Estimates for ideal, clean interfaces

* ZrSi(001)/CuAu₃(111) interface: ML-estimated r2SCAN+rVV10 work of separation (WoS) 2.8 J m-2
* I-42d AgGaSe2(110) on Fm-3m NaH(100): ML-estimated r2SCAN+rVV10 work of separation (WoS) 0.4 J m-2
* R3m MoS2(0001) on R-3c IrF3(0001): ML-estimated r2SCAN+rVV10 work of separation (WoS) 0.7 J m-2
* Ca(111)/Si-ended La₂SiO₅(010): ML-estimated r2SCAN+rVV10 (remark: this method failed a lab check: a work of adhesion's change between two substrates) interfacial cleavage energy 1 J m-2